Estimated by a model fitted to DFT

ML-r2SCAN+rVV10 run on hexagonal Mg(10-10)/tetragonal FePt(101) finished: interfacial work of separation = 2.73 J/m2
ML-r2SCAN+rVV10 run on I-4 Cu2ZnSnSe4(100) on Pm-3m SrTiO3(110) finished: interfacial work of separation = 0.44 J/m2
ML-r2SCAN+rVV10 run on CsCl-type PrMg(100)/cubic LuS(100) finished: interfacial work of separation = 1.85 J/m2
ML-r2SCAN+rVV10 run on R-3m Bi2Te2Se(0001) on I4/mmm OsAl2(001) finished: interfacial work of separation = 0.81 J/m2
ML-r2SCAN+rVV10 run on FeB-type TiB(001)/hexagonal VB2(10-12) finished: interfacial work of separation = 6.52 J/m2
ML-r2SCAN+rVV10 run on cubic LaTe(100)/NaCl-type NaI(100) (remark: this method failed a lab check: work of separation) finished: interfacial work of separation = 0.67 J/m2
ML-r2SCAN+rVV10 run on tetragonal ZnGa2Te4(100)/rhombohedral BaTiO3(11-20) finished: interfacial work of separation = 0.24 J/m2
ML-r2SCAN+rVV10 run on tetragonal CaMoO4(001)/rhombohedral UO2F2(0001) finished: interfacial work of separation = 0.29 J/m2